Calculated results with some random noise added

diamond, nearest-neighbour pair of substitutional O on the C site and one S atom in place of a host C atom; approximate HSE06 (remark: O_C–S_C(0) has rearranged away from the named sites; O_C–S_C(-1) has rearranged away from the named sites); thermodynamic charge transition level (0/-1) from the valence band 4.3 eV
hexagonal La2O3, C replacing a La atom; approximate HSE06 (remark: C_La(-3) can rearrange into a lower defect; C_La can rearrange into a lower defect; the host may rearrange around C_La(-4); the host may rearrange around C_La(-3)); transition level above valence band (-3/-4) 4.32 eV
β-Ga2O3, S occupying one O site adjacent to the Fe_Ga substitutional defect; approximate HSE06 (remark: Fe_Ga–S_O(+5) may not be converged; Fe_Ga–S_O(+4) may not be converged; the host may rearrange around Fe_Ga–S_O(+5)); energy of the +5/+4 transition above the valence band top 0.72 eV
bulk 2H-MoS2, P on the S sublattice and C at a site normally held by S side by side; approximate HSE06 (remark: C_S–P_S(-2) has its parts in two layers); ε(-1/-2) above the valence band maximum 1.21 eV
HfZrO4 (Pc), vacancy on the hafnium site next to a hydrogen atom at an interstitial site, an ordered alloy; approximate HSE06; -1/-3 level, VBM-referenced 1.54 eV
wurtzite BeO, F_O-V_Be pair; approximate HSE06; energy of the +1/0 transition above the valence band top 1.05 eV
bixbyite Y2O3, Ca on Y's site; approximate HSE06; (0/-1) level measured from the valence band maximum 0.76 eV
α-Al2O3, single C atom replacing O next to Ti occupying one Al site; approximate HSE06; -1/-2 thermodynamic level (from VBM) 6.33 eV
c-Si, complex of substitutional Ge on the Si sublattice and Te substituting for Si; approximate HSE06; ε(+2/+1) above the valence band maximum 1.37 eV
crystalline InGaZnO4, with Ga and Zn ordered in rows, Si on Ga's site next to interstitial O; approximate HSE06; E(+1/-1) − E_VBM 2.38 eV
zinc-blende GaP, N replacing a P atom; approximate HSE06 (remark: at or just beyond a band edge in HSE06); 0/-1 level, VBM-referenced 2.16 eV
4H-SiC, substitutional P on the C site directly beside the F-on-C substitution; approximate HSE06 (remark: at or just beyond a band edge in HSE06); transition level for 0/-1 relative to the VBM 3.05 eV
wurtzite AlN, nearest-neighbor pair of an Al vacancy and Ge at an Al site; approximate HSE06; thermodynamic +1/0 level above the valence band 1.31 eV
monoclinic HfO2, Sn_Hf-Cu_i pair; approximate HSE06; thermodynamic +1/-1 level above the valence band 3.48 eV
monoclinic ZrO2 (P21/c), nearest-neighbor pair of a Hf_Zr substitution and carbon substituting for oxygen; approximate HSE06; (+3/+1) level measured from the valence band maximum 2.79 eV
α-Ge, Ga substituting for Ge paired with substitutional In on the Ge sublattice; approximate HSE06; energy of the 0/-1 transition above the valence band top 0.36 eV
hafnon, HfSiO4, nearest-neighbour configuration of a single Si atom replacing Hf and the Si-on-Hf substitution; approximate HSE06 (remark: some electrons of Si_Hf–Si_Hf(-4) may be the host's own; Si_Hf–Si_Hf(-4) may not be converged); ε(-2/-4) − E_V 6.26 eV
Si2N2O (Cmc21), C replacing a N atom; approximate HSE06; 0/-1 charge-state transition energy above the VBM 3.03 eV
quartz-type GeO2, H_i interstitial; approximate HSE06 (remark: the host may rearrange around H_i(-1)); +1/-1 ionization level above the VBM 4.49 eV
bixbyite Sc2O3, Zr substituting for Sc next to Si on the Sc sublattice; approximate HSE06; transition level above valence band (-1/-2) 5.15 eV
bixbyite In2O3, Zr_In-V_O complex; approximate HSE06; position of the +2/+1 level above the VBM 2.26 eV
zinc-blende CdTe (F-43m), vacancy left by a missing Cd atom next to In on the Cd sublattice; approximate HSE06; position of the +1/-1 level above the VBM 0.19 eV
beta-Si3N4, one C atom in place of a host N atom and a single N vacancy on neighbouring sites; approximate HSE06; -1/-2 ionization level above the VBM 4.72 eV
wurtzite GaN, B on Ga's site next to C on N's site; approximate HSE06; ε(0/-1) above the valence band maximum 0.57 eV